Estimates, from a fitted model

Columns: ML-estimated band gap energy [eV]; ML-estimated volume per atom V₀ [Å^3]
La2Ga0.33AsSe0.5S4.5 2.03, 23.9
Te3GeSb 0.43, 31.3
Bi2Dy6SmIO13 2.96, 15.86
Cs0.92Rb0.08Be2Br5 6.06, 31.1
ScIn0.95Al0.05Te3 0.75, 31.9
In0.18Hg2.82AsS4Cl 2.40, 24.2
Al3Zn2Cu3S8 3.17, 18.91
Ti6Ge3C3N16 2.33, 12.75
CsPSe1.95O0.05 1.98, 33.7
SnAgLa3S7 2.41, 23.6
Cr6K3ClO10 2.54, 13.48
ZnYAgSe3 (Cmcm) 1.90, 23.4
Ag2NaCl3 3.76, 22.2
Zn0.95Ca0.05I2O6 3.94, 14.92
Rb7.5K2.5Zn4Ge4S17 3.22, 27.3
GaP0.38Sb0.62 1.16, 25.0
Ba2V2W2O11 1.81, 13.92
Ba3F3La0.1Bi0.9S3 1.99, 23.9
SbSnO4 3.20, 12.39
TbAs2BiO8 3.71, 13.46
BeGeAs2 1.44, 19.59
Nd3Gd5S12 2.28, 22.9
SrAg9Sb9S19 1.72, 23.3
In1.2Bi0.8Zn2GeO7 3.11, 12.66